formula, space group, case, functional, remark, result
Ge23As28Te49 glass, -, -, ML-HSE06, a learned potential made the glass, estimated bandgap energy with band tails omitted 1.35 eV
orthorhombic Y2Hf2Ta2BiN, Cmc21, -, ML-r2SCAN, -, intrinsic resistivity at 300 K 78 μΩ cm
tetragonal Ti3TcZn, I4mm, -, ML-PBEsol, -, intrinsic resistivity at 300 K 52 μΩ cm
La2CuRhO6, P21/c, -, ML-r2SCAN, -, mean κ_lat at 300 K with no phonon–isotope scattering (r2SCAN phonon BTE) 3.6 W/mK
rhombohedral Au2SnP, R-3m, -, ML-r2SCAN, -, estimated band gap 0.00 eV
NaYZn2Te4, P-3m1, -, ML-HSE06, -, low-frequency dielectric constant 12.4
monoclinic In4Te3S3, Cc, absolute temperature 300 K, ML-r2SCAN, -, κ_lat without phonon-isotope scattering 1.58 W/mK
rhombohedral CsTa4Te8, R-3m, "neutral V_Te, Te-rich limit", ML-r2SCAN+rVV10, -, defect formation energy 2.64 eV
Zr3GeO8(101) covered by Ba2Nb5O9(001), -, -, ML-r2SCAN+rVV10, this method failed a lab check, interface separation energy 1.81 J/m^2
crystalline Ir3NbC4/a-ZrO2, -, -, ML-r2SCAN, a learned potential made the glass; this method failed a lab check, effective workfunction Φ_eff 4.38 eV
tetragonal Ba3Ge2N2, I4/mmm, -, ML-r2SCAN, -, estimated band gap 0.00 eV
body-centered cubic molybdenum, -, As as a dilute alloying solute, ML-r2SCAN, -, solution energy E_sol (elemental solute reference) 0.46 eV
Mo2NiC, Pnma, -, ML-r2SCAN, -, ħω_p 2.74 eV
cubic Mn3In2Sn, Pm-3n, -, ML-PBEsol, -, formation energy 0.20 eV atom⁻¹
amorphous Sb28Ge13Te59, -, -, ML-r2SCAN with HSE06's shift, a learned potential made the glass; this method failed a lab check, estimated band gap energy by the Tauc method 0.61 eV
orthorhombic La6Cd2SiO16, Amm2, "neutral V_Cd, Cd-rich limit", ML-r2SCAN+U, -, defect formation energy 4.02 eV